# ML estimates

ML-r2SCAN+U gives CaCrF5 (#15) a predicted band gap of 3.20 eV.